scandium sesquitelluride [R3̄m, no. 166] was studied in ML-HSE06, where its electronic contribution to the dielectric constant equals 9.4.

SrB3O5(OH) [P4/m] was studied in ML-HSE06, where its electronic contribution to the dielectric constant equals 2.64.

Within ML-r2SCAN, Cs2PtSe2 [Cmc21] is found to have an electronic contribution to the dielectric constant of 5.58.

CsTcO₃ [Pnma, no. 62] was studied in ML-HSE06, where its electronic contribution to the dielectric constant equals 3.12.

Within ML-r2SCAN, cadmium indium selenide [I4̄2m, no. 121] is found to have an electronic contribution to the dielectric constant of 6.77.

Within ML-r²SCAN and r²SCAN+rVV10, N₂OHf₂ [C2/m, no. 12] is found to have an electronic contribution to the dielectric constant of 6.33.

Mg₂Ti₃O₈ [P31c, no. 159] was studied in ML-r2SCAN, where its electronic contribution to the dielectric constant equals 4.58.

Ag₃TaSe₂S₂ [Cmm2, no. 35] was studied in ML-HSE06, where its electronic contribution to the dielectric constant equals 4.56.

Within ML-r2SCAN, La₂₄Sb₂O₄₁ [P222, no. 16] is found to have an electronic contribution to the dielectric constant of 4.07.

Within ML-r²SCAN0, Mn₄YSe₄ [Pa3̄, no. 205] is found to have an electronic contribution to the dielectric constant of 6.50.

Within ML-HSE06, Cs₂UInCu₅Se₈ [C2/m, no. 12] is found to have an electronic contribution to the dielectric constant of 6.54.

LiHoW₂O₈ [P2/c, no. 13] was studied in ML-HSE06, where its electronic contribution to the dielectric constant equals 3.90.

Within ML-r2SCAN, TlSmTe₂ [R3̄m, no. 166] is found to have a clamped-ion permittivity ε_∞ computed with the r2SCAN functional of 9.0.

LuBiO4 [P21/c] was studied in ML-HSE06, where its electronic contribution to the dielectric constant equals 4.91.

Mn₂Ga₂S₅ [P3̄m1, no. 164] was studied in ML-r²SCAN+rVV10 and PBEsol+U, where its electronic contribution to the dielectric constant equals 6.88.

Within ML-HSE06, Zn4SiS6 [Cc] is found to have an electronic contribution to the dielectric constant of 5.13.

Sr₄RhNbS₈ [Cmmm, no. 65] was studied in ML-r2SCAN, where its electronic contribution to the dielectric constant equals 8.4.

NaLiSrMgF₆ [Pc, no. 7] was studied in ML-r2SCAN, where its electronic contribution to the dielectric constant equals 2.08.

Within ML-r²SCANh, Bi₇Ta₃O₁₈ [P1̄, no. 2] is found to have an electronic contribution to the dielectric constant of 5.44.

GeRhF₆ [P1̄, no. 2] was studied in ML-r²SCAN and HSE06, where its electronic contribution to the dielectric constant equals 2.61.

Within ML-r2SCAN, Pb2RuSO6 [P4mm] is found to have a clamped-ion permittivity ε_∞ computed with the r2SCAN functional of 5.27.

Within ML-r²SCAN and r²SCAN+rVV10, Rb₆HgSe₄ [P6₃mc, no. 186] is found to have an electronic contribution to the dielectric constant of 3.92.

Within ML-r2SCAN, Tl3PbAl7S13 [R3c] is found to have a clamped-ion permittivity ε_∞ computed with the r2SCAN functional of 4.88.

Within ML-HSE06, LaO(NO3) [Amm2] is found to have an electronic contribution to the dielectric constant of 2.99.